Estimates, from a fitted model

# ML-estimated heat of formation [eV/atom]; ML-estimated characteristic Debye temperature [K]
NLi$_4$Al(SO$_4$)$_2$, -2.1 523
Cd$_2$Sn intermetallic, -0.01 176
K2W4O13, -2.2 341
Si$_2$Ir, -0.50 307
Rh$_2$PbO (rhodium lead oxide), -0.53 237
GeTe$_4$W, -0.14 164
CeBrO, -3.3 254
Cd2N6, 0.53 237
Na$_5$Mn$_{24}$ intermetallic, 0.03 342
Ba2H2O5Si, -2.7 314
Ca$_2$CuF$_6$ (calcium copper fluoride), -3.4 465
W$_{23}$N$_6$ (tungsten nitride), -0.10 333
Al$_{0.81}$Ga$_{0.19}$N (aluminum gallium nitride), -1.5 849
Fe$_4$CuTe$_3$H$_2$S$_3$, -0.31 227
Cs$_3$Gd$_3$Tm$_2$O$_9$ (cesium gadolinium thulium oxide), -3.2 291
Zr2MnN3, -1.5 572
SnH7O4F3, -1.5 340
CuSi$_2$ (copper silicide), 0.00 475
ErSbO$_4$ (#225), -2.7 425
Ce$_2$Ru$_3$S$_{10}$ (cerium ruthenium sulfide), -1.1 344
RhPt3, 0.01 277
Na2MnF4, -3.0 414
ErSb$_2$ (erbium antimonide), -0.79 217
Ge3W, 0.00 411